Values estimated by a neural network for materials that may not exist (not calculations).

Formula, Method, Remark, Young's modulus [GPa]
amorphous Ga40Si36W14Sn10 oxide, ML-r2SCAN+rVV10, a learned potential made the glass, 63
amorphous Hf₀.₄₄Y₀.₃O₀.₁₅H₀.₁₁ (ρ = 2.457 g/cm³), ML-r2SCAN+rVV10, a learned potential made the glass, 89
amorphous Hf₀.₅₂Sr₀.₃₉Sc₀.₀₉O₁.₅₆, ML-r2SCAN+rVV10, a learned potential made the glass, 94
amorphous Y₀.₅₆Al₀.₂₂Hf₀.₁₄Zr₀.₀₈O₁.₆₁, ML-r2SCAN+rVV10, a learned potential made the glass, 125
amorphous Si₀.₆₉Zn₀.₁₆Ti₀.₁₅O₁.₈₄, ML-r2SCAN+rVV10, a learned potential made the glass, 64
amorphous In₀.₈₅P₀.₀₇Ga₀.₀₈O₁.₅₇, ML-r2SCAN+rVV10, a learned potential made the glass, 103
amorphous Ge₀.₂₈B₀.₂₆Zr₀.₂₆Y₀.₂O₁.₇₇, ML-r2SCAN+rVV10, a learned potential made the glass, 91
amorphous Zr₀.₇₈Cu₀.₂₂, ML-DFT (r2SCAN), a learned potential made the glass; the modulus is about 15% above a fully relaxed glass's, 66
amorphous La₀.₄₃Si₀.₄Hf₀.₁₇O₁.₇₈, ML-r2SCAN+rVV10, a learned potential made the glass, 84
amorphous In₀.₅₇Bi₀.₂₄Te₀.₁₉, ML-r2SCAN+rVV10, a learned potential made the glass, 35
amorphous Ge27P15Te44Se14, ML-r2SCAN+rVV10, a learned potential made the glass, 23
amorphous B52Y31Zr17 oxide, ML-r2SCAN+rVV10, a learned potential made the glass, 91
amorphous Se₀.₅S₀.₃₂Ge₀.₁₈, ML-r2SCAN+rVV10, a learned potential made the glass, 12
amorphous Se₀.₅₉As₀.₂₂In₀.₁₉, ML-r2SCAN+rVV10, a learned potential made the glass, 23
amorphous Te₀.₃₁Ag₀.₂₄Ge₀.₂₃S₀.₂₂, ML-r2SCAN+rVV10, a learned potential made the glass, 32
amorphous As₀.₄₃Sb₀.₃₃Se₀.₂₄, ML-r2SCAN+rVV10, a learned potential made the glass, 27
amorphous Nb₀.₉₆Ta₀.₀₄Ox, ML-r2SCAN+rVV10, a learned potential made the glass, 65
amorphous B₀.₄₇Fe₀.₂₇Hf₀.₂₆, ML-DFT (r2SCAN), a learned potential made the glass; the modulus is about 15% above a fully relaxed glass's, 207
amorphous Ge23Al10Ga6Te61, ML-r2SCAN+rVV10, a learned potential made the glass, 26
amorphous Si64C36 at 2.662 g/cm³, ML-r2SCAN+rVV10, a learned potential made the glass, 204
amorphous Hf₀.₅₈Zr₀.₂₃Al₀.₁₉O₁.₉₁, ML-r2SCAN+rVV10, a learned potential made the glass, 149
amorphous Sn₀.₅₁Te₀.₄₉, ML-r2SCAN+rVV10, a learned potential made the glass, 27
"amorphous hafnium zirconium oxynitride (Zr/(Hf+Zr) = 0.08, N/(N+O) = 0.5)", ML-r2SCAN+rVV10, a learned potential made the glass, 166
amorphous Zr₀.₇₂Al₀.₁₆K₀.₁₂O₁.₇₄, ML-r2SCAN+rVV10, a learned potential made the glass, 118
amorphous As37Te41Se22, ML-r2SCAN+rVV10, a learned potential made the glass, 18
amorphous Te₀.₄Se₀.₃₁Ag₀.₂₅Sb₀.₀₄, ML-r2SCAN+rVV10, a learned potential made the glass, 29
"amorphous silicon calcium oxynitride (Ca/(Si+Ca) = 0.27, N/(N+O) = 0.66)", ML-r2SCAN+rVV10, a learned potential made the glass, 143
amorphous Ta₀.₇₁Ga₀.₁₇Ba₀.₁₂O₂.₁₅, ML-r2SCAN+rVV10, a learned potential made the glass, 81
amorphous Fe₀.₆₄Nb₀.₁₉Zr₀.₁₇, ML-DFT (r2SCAN), a learned potential made the glass; the modulus is about 15% above a fully relaxed glass's, 115
amorphous Fe₀.₈₂P₀.₁₃Te₀.₀₅, ML-DFT (r2SCAN), a learned potential made the glass; the modulus is about 15% above a fully relaxed glass's, 128
amorphous Sn66P24Ba10 oxide, ML-r2SCAN+rVV10, a learned potential made the glass, 82
amorphous SnInOx (Sn:In = 66:34), ML-r2SCAN+rVV10, a learned potential made the glass, 122